Provenance: each value below was estimated by a machine-learned model emulating the named method, and none was calculated or measured. Some random noise has been added.

Q: What is the ML-predicted r2SCAN meta-GGA interfacial work of separation for Ta(110)/HfO2(101) (tetragonal zirconia structure) with a sheet density of 1.2e15 O atoms per cm² between film and substrate (remark: not checked against measurements)? A: 0.94 J m⁻².
Entry for Ti-terminated Ti2SC(0001) (211 MAX type) covered first with F at a dose of 6.5e14 cm^-2 and then with Cu(111) (remark: this method has passed no lab check, and failed one on pairs that react): ML-predicted r2SCAN+rVV10 relaxed work of separation = 1.1 J m⁻².
The interstitial detachment energy (cost of moving the added interstitial far from the cluster, all species neutral) that ML-predicted HSE06 hybrid DFT assigns to the complex formed when an extra Ta atom between lattice sites joins the N2V complex in Si is 2.05 eV.
For a single Be atom replacing Ge sitting between the PdSi film and the Ge(111) surface (remark: an idealized interface), we find the ML-predicted r2SCAN meta-GGA best-site segregation energy (interface minus semiconductor interior) to be about -0.9 eV.
For the relaxed interfacial work of separation for PtSi(210) (MnP type) coated with Sn(100), with 3.7 N atoms per square nanometre at the boundary (remark: this method has passed no lab check, and failed one on pairs that react), the ML-predicted r2SCAN+rVV10 value is 1.7 J m⁻².
Evaluating the pair binding energy (neutral defects, energy cost of separating the pair) for the (Mo_B + Tiᵢ) complex in cubic boron arsenide (F4̄3m) with ML-predicted HSE06 hybrid DFT gives 2.4 eV.
Going by ML-predicted HSE06 hybrid DFT, the pair binding energy (neutral defects, isolated defects minus complex) for Ta on Ge's site next to Zn on Ge's site in diamond-cubic Ge (Fd-3m) should be 0.76 eV.
